formula; method; remark; Young's modulus E [GPa]
amorphous Al54Y34C12 oxide; ML-r²SCAN+rVV10; a learned potential made the glass; 118
amorphous Si78Hf22 oxide; ML-r²SCAN+rVV10; a learned potential made the glass; 70
a-(SnO₂)₀.₇₈₂(Ta₂O₅)₀.₀₈₄(ZnO)₀.₁₀₁(Ga₂O₃)₀.₀₃₄; ML-r²SCAN+rVV10; a learned potential made the glass; 121
a-Ga₃₆B₆₁Se₃; ML-r²SCAN+rVV10; a learned potential made the glass; 140
a-Si₄P₃₀Se₆₆; ML-r²SCAN+rVV10; a learned potential made the glass; 14
Al₂₄.₃B₁₄.₅Si₄.₂Mg₃.₇O₁₉.₂N₃₄.₁ glass; ML-r²SCAN+rVV10; a learned potential made the glass; 176
amorphous P44Sb16Te40; ML-r²SCAN+rVV10; a learned potential made the glass; 24
a-Zr₀.₃Si₀.₂₈Y₀.₂₃La₀.₁₉O₀.₈₀₄N₀.₆₅₈; ML-r²SCAN+rVV10; a learned potential made the glass; 115
amorphous Se27Te73; ML-r²SCAN+rVV10; a learned potential made the glass; 18
a-Zr₃₈Hf₃₈Sn₁₂S₁₂; ML-r²SCAN+rVV10; a learned potential made the glass; 99
amorphous W₅₆Hf₂₄Cu₂₀ alloy; ML-r2SCAN meta-GGA; "a learned potential made the glass; the modulus is about 15% above a fully relaxed glass's"; 149
a-Li₁₄Sb₂₉Te₅₇; ML-r²SCAN+rVV10; a learned potential made the glass; 22
Si-Al-Ti-B-O glass (cation ratio Si:Al:Ti:B = 58:31:7:4); ML-r²SCAN+rVV10; a learned potential made the glass; 76
a-B₈₁C₁₉ (ρ = 1.886 g/cm³); ML-r²SCAN+rVV10; a learned potential made the glass; 211
a-(La₂O₃)₀.₄₃₉(SiO₂)₀.₅₁₈(ZrO₂)₀.₀₄₃; ML-r²SCAN+rVV10; a learned potential made the glass; 79
a-Si₀.₅₇Y₀.₃B₀.₁₃O₁.₁₉N₀.₃₉₇; ML-r²SCAN+rVV10; a learned potential made the glass; 101